Estimates for ideal, clean interfaces

1. Zr2Ni (110) grown on BaPd (010): ML-r2SCAN+rVV10 work of separation W_sep 1.67 J m⁻²